Output of a DFT surrogate for materials that may not exist

We ran ML-r²SCAN+rVV10 on Bi8 Ga1 In1 Te6 (I4/mmm) and found that its least unscreened plasma energy over polarisations is 3.21 eV.